monoclinic Lu3H12C11N5O14 (space group P2_1) by ML-HSE → estimated bandgap 5.65 eV
orthorhombic ScYBa2S5 (space group Cmc2_1) by ML-HSE → estimated bandgap 2.54 eV
triclinic NbHf6PrO16 (space group P1) by ML-HSE (remark: 4f levels left out) → estimated bandgap 4.78 eV
triclinic Ga2MgGeO6 (space group P-1) by ML-G0W0 with spin-orbit coupling → estimated bandgap 5.33 eV
monoclinic Au4MnMgO8 (space group P2/c) by ML-HSE → estimated bandgap 1.63 eV
orthorhombic Ga31CrP32 (space group Cmm2) by ML-HSE → estimated bandgap 1.12 eV
trigonal Si2PNCl2 (space group P3) by ML-HSE → estimated bandgap 4.12 eV
orthorhombic Y3TlO6 (space group Cmc2_1) by ML-HSE → estimated bandgap 3.04 eV